1. Sn(H2Se)(SeH)2 (Pmc21): ML-r2SCAN+rVV10 hole effective mass 0.93 m_0
2. Bi2Ge2Te2Se3 (P-3m1): ML-r2SCAN hole effective mass 0.272 m_0
3. K2LiIrF6 (Fm-3m): ML-r2SCAN hole effective mass 8.2 m_0
4. Na2SrP4O12 (I-4): ML-r2SCAN+U hole effective mass 15.6 m_0
5. C4Ag4N4 (Pc): ML-r2SCAN+rVV10 hole effective mass 1.17 m_0
6. C6B3KN2O4 (Cc): ML-r2SCAN+rVV10 hole effective mass 5.0 m_0
7. K2Cd(SeO3)2 (R-3m): ML-r2SCAN hole effective mass 7.9 m_0
8. LaGdBi30O16Se32 (Pm): ML-r2SCAN hole effective mass 1.37 m_0
9. MgGaMoO4 (Imma): ML-r2SCAN+U hole effective mass 3.9 m_0
10. Pb8O3(B2O5)(BO3)2 (Aea2): ML-r2SCAN hole effective mass 2.69 m_0
11. NdCrOS2 (C2/m): ML-r2SCAN hole effective mass 0.74 m_0
12. Cs5In2Ga3Te10 (P1): ML-r2SCAN+rVV10 hole effective mass 2.50 m_0
13. C10H17NO6 (P21): ML-r2SCAN+rVV10 hole effective mass 10.0 m_0
14. CH4N2Se (Pnma): ML-r2SCAN+rVV10 hole effective mass 1.88 m_0
15. N7H7AtO (Pca21): ML-r2SCAN+rVV10 hole effective mass 5.7 m_0
16. GaTa3N6 (Pna21): ML-r2SCAN hole effective mass 1.89 m_0
17. BiH5ClO8 (P41): ML-r2SCAN+rVV10 hole effective mass 12.0 m_0
18. Ba2SrAs4 (Fdd2): ML-r2SCAN+rVV10 hole effective mass 1.85 m_0
19. TlCdVCl6 (C2/c): ML-r2SCAN+U+rVV10 hole effective mass 3.8 m_0
20. Nb2ZnRuGe2 (Pm): ML-r2SCAN hole effective mass 0.76 m_0
21. Ti20Tl7AgO44 (P4/mmm): ML-r2SCAN+U hole effective mass 5.7 m_0
22. CsMo3O8 (P-3m1): ML-r2SCAN+U hole effective mass 3.23 m_0
23. CaSiP2 (C2/c): ML-r2SCAN hole effective mass 1.30 m_0
24. NdMo2SbO9 (C2/c): ML-r2SCAN hole effective mass 13.3 m_0
25. In3AsS6 (C2/m): ML-r2SCAN+rVV10 hole effective mass 0.90 m_0
26. In3GaTeSe3 (R3m): ML-r2SCAN hole effective mass 0.41 m_0
27. RbBe2AsH2 (Cmcm): ML-r2SCAN hole effective mass 0.98 m_0
28. K2Sr5Nb2Ga2O14 (P-1): ML-r2SCAN hole effective mass 5.5 m_0
29. Ge4H6O6 (P-1): ML-r2SCAN+rVV10 hole effective mass 2.36 m_0
30. Sc5Tl3In2Se12 (P-1): ML-r2SCAN+rVV10 hole effective mass 0.67 m_0
31. BiSbO2S (P21/m): ML-r2SCAN hole effective mass 0.92 m_0
32. Y3HfO(OH)11 (P1): ML-r2SCAN+rVV10 hole effective mass 5.4 m_0